Surrogate-model predictions

Task: estimate the estimated r²SCAN+rVV10 result for BaMg2Bi2(0001) on an InP(111)A substrate.
Answer: work of separation 1 J/m^2

Task: estimate the estimated r²SCAN+rVV10 result for ZrSiSe(001) on a HfO2(010) [Pbca] substrate (remark: this method failed a lab check: work of separation).
Answer: work of separation 1.1 J/m^2